crystal, theory, remark, formation energy [eV/atom]
amorphous Ga4P, ML-r2SCAN, a learned potential made the glass, 0.00
"amorphous W-B-Ta-Mo (31 at.% B, 8 at.% Ta and 5 at.% Mo, balance W)", ML-r2SCAN, a learned potential made the glass, 0.05
"amorphous Co-Mo (34 at.% Mo, balance Co)", ML-r2SCAN, a learned potential made the glass, 0.23
amorphous Ti46Ga26Sn17Bi11 oxide, ML-r²SCAN+rVV10, a learned potential made the glass, -2.56
"amorphous MgPTiON (26.6 at.% Mg, 16.3 at.% P, 3.7 at.% Ti, 10.7 at.% O and 42.7 at.% N)", ML-r²SCAN+rVV10, a learned potential made the glass, -1.52
"amorphous Ni-Co-P (30 at.% Co and 18 at.% P, balance Ni)", ML-r2SCAN, a learned potential made the glass, -0.15
amorphous In66Zn19Ta15 oxide, ML-r²SCAN+rVV10, a learned potential made the glass, -2.01
"amorphous silicon boron hafnium oxide (B/(Si+B+Hf) = 0.44, Hf/(Si+B+Hf) = 0.06)", ML-r²SCAN+rVV10, a learned potential made the glass, -2.84
amorphous Si79B21 oxynitride with 37% N, ML-r²SCAN+rVV10, a learned potential made the glass, -2.09
"amorphous niobium tantalum silicon oxide (Ta/(Nb+Ta+Si) = 0.37, Si/(Nb+Ta+Si) = 0.11)", ML-r²SCAN+rVV10, a learned potential made the glass, -2.91
"amorphous W-B (43 at.% B, balance W, 2.336 g/cc)", ML-r²SCAN+rVV10, a learned potential made the glass, 0.18
"amorphous ZrAlHfYON (16.8 at.% Zr, 16.4 at.% Al, 5.3 at.% Hf, 2.5 at.% Y, 31.9 at.% O and 27.1 at.% N)", ML-r²SCAN+rVV10, a learned potential made the glass, -2.56